# Properties predicted by machine learning for real and hypothetical materials (not first-principles results)

When Si(111) covered by NiSb, with La segregation is calculated with ML-r2SCAN with HSE06 band edges (remark: this method failed a lab check), the n-type barrier height is 0.40 eV. When BP(110) covered by NiB is calculated with ML-r2SCAN with HSE06 band edges (remark: this method failed a lab check), the n-type barrier height is 1.34 eV. When CdTe(110) covered by VRh is calculated with ML-r2SCAN with HSE06 band edges (remark: this method failed a lab check), the n-type barrier height is 0.07 eV. When Si(110) covered by ScCo₂ is calculated with ML-r2SCAN with HSE06 band edges (remark: this method failed a lab check), the n-type barrier height is 0.39 eV. We ran ML-r2SCAN with HSE06 band edges on c-BN(001) covered by V₂Ga₅ (remark: this method failed a lab check) and found that its n-type barrier height is 3.06 eV. We ran ML-r2SCAN with HSE06 band edges on Cd₂SeTe(110) covered by V₃Pd (remark: this method failed a lab check) and found that its n-type barrier height is -0.28 eV. When ScPt on Ge(001) is calculated with ML-r2SCAN with HSE06 band edges (remark: this method failed a lab check), the n-type barrier height is 0.30 eV. We ran ML-r2SCAN with HSE06 band edges on Ga₂AsP(001) covered by ScRh₃ (remark: this method failed a lab check) and found that its n-type barrier height is 0.90 eV. We ran ML-r2SCAN with HSE06 band edges on AlGaSb₂(110) covered by Pt₃In (remark: this method failed a lab check) and found that its n-type barrier height is 0.49 eV. We ran ML-r2SCAN with HSE06 band edges on Mg2La on ZnSe(110) (remark: this method failed a lab check) and found that its n-type barrier height is 0.38 eV. When F-terminated diamond(110) covered by NbB₂ is calculated with ML-r2SCAN with HSE06 band edges (remark: this method failed a lab check), the n-type barrier height is 0.88 eV. When Si(100) covered by NiP, with In segregation is calculated with ML-r2SCAN with HSE06 band edges (remark: this method failed a lab check), the n-type barrier height is 0.55 eV. When H-terminated diamond(100) covered by Au₃Zn is calculated with ML-r2SCAN with HSE06 band edges (remark: this method failed a lab check), the n-type barrier height is 4.91 eV. We ran ML-r2SCAN with HSE06 band edges on In₂AsP(110) covered by MoIr (remark: this method failed a lab check) and found that its n-type barrier height is -0.13 eV. We ran ML-r2SCAN with HSE06 band edges on Ti5Si3 on α-Ga2O3(0001) (remark: this method failed a lab check) and found that its n-type barrier height is 0.02 eV. We ran ML-r2SCAN with HSE06 band edges on Mo on H-terminated diamond(111) (remark: this method failed a lab check) and found that its n-type barrier height is 4.49 eV. We ran ML-r2SCAN with HSE06 band edges on AlN(10-10) covered by PtSi (remark: this method failed a lab check) and found that its n-type barrier height is 2.59 eV. When 3C-SiC(100) covered by ZrVSi is calculated with ML-r2SCAN with HSE06 band edges (remark: this method failed a lab check), the n-type barrier height is 0.39 eV. When ZrN on c-BN(110) is calculated with ML-r2SCAN with HSE06 band edges (remark: this method failed a lab check), the n-type barrier height is 2.78 eV. When Si(111) covered by VNi₂Ga, with Sb segregation is calculated with ML-r2SCAN with HSE06 band edges (remark: this method failed a lab check), the n-type barrier height is 0.31 eV. We ran ML-r2SCAN with HSE06 band edges on Er5Si3 on Si(001), with segregated Zr (remark: this method failed a lab check; 4f levels left out) and found that its n-type barrier height is 0.20 eV. We ran ML-r2SCAN with HSE06 band edges on Si(111) covered by YCu₅, with Pt segregation (remark: this method failed a lab check) and found that its n-type barrier height is 0.42 eV. When InGaP₂(110) covered by RuGa is calculated with ML-r2SCAN with HSE06 band edges (remark: this method failed a lab check), the n-type barrier height is 0.89 eV. We ran ML-r2SCAN with HSE06 band edges on AlAs(001) covered by Ta₃B₄ (remark: this method failed a lab check) and found that its n-type barrier height is 0.86 eV. We ran ML-r2SCAN with HSE06 band edges on ZnO(0001) covered by Mg₂Y (remark: this method failed a lab check) and found that its n-type barrier height is -0.12 eV. We ran ML-r2SCAN with HSE06 band edges on Si(111) covered by HfRu, with Zr segregation (remark: this method failed a lab check) and found that its n-type barrier height is 0.38 eV. When BaGe on ZnS(001) is calculated with ML-r2SCAN with HSE06 band edges (remark: this method failed a lab check), the n-type barrier height is 0.75 eV. We ran ML-r2SCAN with HSE06 band edges on GaN(0001) covered by PtGe (remark: this method failed a lab check) and found that its n-type barrier height is 1.36 eV. We ran ML-r2SCAN with HSE06 band edges on ZnSe(110) covered by Pt₃Si (remark: this method failed a lab check) and found that its n-type barrier height is 1.07 eV. When ZnS(110) covered by PdGe is calculated with ML-r2SCAN with HSE06 band edges (remark: this method failed a lab check), the n-type barrier height is 1.66 eV. We ran ML-r2SCAN with HSE06 band edges on ScAg4 on Si(001), with segregated Ag (remark: this method failed a lab check) and found that its n-type barrier height is 0.22 eV. When GaP(100) covered by NiAs₂ is calculated with ML-r2SCAN with HSE06 band edges (remark: this method failed a lab check), the n-type barrier height is 1.33 eV.